# Approximate values from a learned model (not calculations)

Calculations on tetragonal barium zinc aluminum silicide (BaZn2AlSi) [I4mm] with ML-r2SCAN yield an estimated band gap of 0.00 eV.

Calculations on a cubic Sc-Pt compound ScPt7(100) slab [Fm-3m] with ML-r2SCAN yield a γ_surf of 2.02 J/m2.

Calculations on a triclinic ZnB6N6(1-11) slab [P-1] (from the bulk band edges) with ML-HSE06 yield an ionization potential (IP) of 4.95 eV.

Calculations on the (100) surface of Bi4O4Se3 [Amm2] with ML-r2SCAN yield an ionization potential (IP) of 4.69 eV.